Estimated by a model fitted to DFT

| compound | system | method | result |
|---|---|---|---|
| Sc2O3 | diffusing Mo interstitials, q = +4, bixbyite | surrogate HSE06 | activation energy for migration 2.3 eV |
| zinc-blende ZnS | Hf_Zn–V_Zn pair [-1] | ML-estimated r2SCAN | long-range migration barrier 1.71 eV |
| monoclinic ZrO2 | Fe substituting Zr and migrating via a Zr vacancy carrying total charge 0 | estimated r2SCAN | migration energy 2.89 eV |
| In2O3 | -3 state of Sb_In + V_In complex, bixbyite | ML-predicted r2SCAN | migration barrier 2.51 eV |